{"formula": "Cs5NaI6", "sg": "C2/m, No. 12", "xc": "ML-r2SCAN+rVV10", "hole density of states mass [m_e]": 6.2}
{"formula": "In3AuN4", "sg": "Cm, No. 8", "xc": "ML-r2SCAN", "hole density of states mass [m_e]": 2.21}
{"formula": "Rb3Co3Pb3Cl10F5", "sg": "C2, No. 5", "xc": "ML-r2SCAN+U+rVV10", "hole density of states mass [m_e]": 5.0}
{"formula": "Mo2NCl8", "sg": "P-1", "xc": "ML-r2SCAN+U+rVV10", "hole density of states mass [m_e]": 6.7}
{"formula": "CsGaMo2O8", "sg": "C2/c", "xc": "ML-r2SCAN", "hole density of states mass [m_e]": 11.0}
{"formula": "AuMnGe2O7", "sg": "C2, No. 5", "xc": "ML-r2SCAN", "hole density of states mass [m_e]": 4.8}
{"formula": "RbNaLiZnH4", "sg": "P-1, No. 2", "xc": "ML-r2SCAN", "hole density of states mass [m_e]": 3.15}
{"formula": "CeHo3S6", "sg": "P21/m, No. 11", "xc": "ML-r2SCAN", "hole density of states mass [m_e]": 16.4}
{"formula": "MgCl2", "sg": "Pa-3", "xc": "ML-r2SCAN", "hole density of states mass [m_e]": 8.4}
{"formula": "NaCoYF6", "sg": "P-31c, No. 163", "xc": "ML-r2SCAN+U", "hole density of states mass [m_e]": 29.4}
{"formula": "KRbLi6Mo4O16", "sg": "C2/m, No. 12", "xc": "ML-r2SCAN", "hole density of states mass [m_e]": 10.6}
{"formula": "BaSr3Cr4S8F4", "sg": "P212121, No. 19", "xc": "ML-r2SCAN", "hole density of states mass [m_e]": 4.2}
{"formula": "KPbYCl6", "sg": "P-31c", "xc": "ML-r2SCAN+rVV10", "hole density of states mass [m_e]": 13.2}
{"formula": "SrDy2Te4", "sg": "Pnma, No. 62", "xc": "ML-r2SCAN+rVV10", "hole density of states mass [m_e]": 0.69}
{"formula": "Sr2ZrO5", "sg": "P-1, No. 2", "xc": "ML-r2SCAN", "hole density of states mass [m_e]": 6.4}
{"formula": "NiGeO4", "sg": "P2/c, No. 13", "xc": "ML-r2SCAN+U", "hole density of states mass [m_e]": 4.0}
{"formula": "elpasolite NaK2InF6", "xc": "ML-r2SCAN", "hole density of states mass [m_e]": 20.6}
{"formula": "BaMg2Hf2O7", "sg": "I4/mmm, No. 139", "xc": "ML-r2SCAN", "hole density of states mass [m_e]": 4.0}
{"formula": "C7H12AgBrV2O7S", "sg": "P-1", "xc": "ML-r2SCAN+rVV10", "hole density of states mass [m_e]": 9.7}
{"formula": "Li3(O2)F", "sg": "P63/mmc, No. 194", "xc": "ML-r2SCAN", "hole density of states mass [m_e]": 5.1}
{"formula": "Rb8HfMo6O24", "sg": "C2/m", "xc": "ML-r2SCAN", "hole density of states mass [m_e]": 16.7}
{"formula": "Cd2Sb4SiBr8", "sg": "P3m1, No. 156", "xc": "ML-r2SCAN+rVV10", "hole density of states mass [m_e]": 1.79}
{"formula": "KNaNbOF5", "sg": "P4/nmm, No. 129", "xc": "ML-r2SCAN", "hole density of states mass [m_e]": 23.1}
{"formula": "Li4CrBr4", "sg": "Cmcm, No. 63", "xc": "ML-r2SCAN+U", "hole density of states mass [m_e]": 6.5}